orthorhombic Ga$_2$SrCN$_4$ in Pmn2$_1$, (110) face
functional: ML-BEEF-vdW, on RPBE's structures
BEEF-vdW-computed energy of adsorption for CO: -0.60 eV

triclinic ordered LaTa$_{0.5}$Nb$_{0.5}$ON$_2$ in P1
functional: ML-DFT-HSE06
ε$_{inf}$: 7.76

Ti2NbSiGe2Pt3 in F-43m, #216, at a temperature of 300 K
functional: ML-DFT-r2SCAN
monoisotopic lattice thermal conductivity: 16.8 W/(m K)

orthorhombic ordered Zn$_{0.5}$Cd$_{0.5}$S in Pna2$_1$
functional: ML-r²SCAN+rVV10, averaged at 300 K
average effective mass of holes: 1.13 mₑ